# Approximate values from a learned model for known or invented materials (not simulated directly)

[ML-r2SCAN+U] Ba3Y3U2NiO14 in Cmc21: Curie–Weiss temperature = -7 K